Machine-learning estimates for real and hypothetical materials (not calculations)

According to ML-DFT (r2SCAN), VMnGa8 (Pm-3m) has a bulk modulus of 89 GPa.
According to ML-r2SCAN+U+rVV10 and HSE06, Ba₂HfSe₄ (No. 11) has a static dielectric constant of 11.0.
According to ML-DFT (r2SCAN), a HfSn/GaP (001) stack has an interface energy of 0.26 J/m².
At the ML-DFT (r2SCAN) level, ordered Rh₃Ga₀.₅Al₀.₅ (No. 148) shows a formation energy of -0.41 eV per atom.
At the ML-DFT (r2SCAN) level, TiMnSn₆Ge₄ (No. 19) shows a plasma frequency of 2.08 eV.
According to ML-r2SCAN+rVV10, BL PbSe₂ (remark: this method failed a lab check) has a work of separation of 0.336 J/m².
According to ML-r2SCAN+D4, Na₂PbO₂ (001) (No. 2) has an ionization potential of 4.13 eV.
According to ML-r2SCAN+rVV10, BL Mg₂Tl₂Se₅ (remark: this method failed a lab check) has a work of separation of 0.284 J/m².
According to ML-DFT (r2SCAN), FrCaH₃ (No. 2) has an estimated band gap of 3.15 eV.
At the ML-hybrid DFT (HSE06) level, the (30-1) surface of LaHo3Se6 (P21/m) (from the bulk band edges) (remark: 4f levels left out) shows an ionization potential of 6.25 eV.
At the ML-DFT (r2SCAN) level, the crystalline CuAl/ZrO₂ interface (remark: a learned potential made the glass; this method failed a lab check) shows an effective work function of 3.69 eV.
According to ML-DFT (r2SCAN), Lu2BiSICl8 (I-42m) has a formation energy of -1.76 eV per atom.
At the ML-r2SCAN+rVV10 level, amorphous In31Mg30Zn21W18 oxide (remark: a learned potential made the glass) shows a Young's modulus of 94 GPa.
At the ML-r2SCAN+U level, CeMn3Ti4O12 (I4/mcm) shows a bulk modulus of 195 GPa.
At the ML-r2SCAN and r2SCAN+rVV10 level, W₃MoSe₆S₂ (No. 156) shows a static dielectric constant of 11.9.
According to ML-PBEsol + SOC, LaYCo₂C₂ (No. 155) has a resistivity at 300 K of 59 μΩ cm.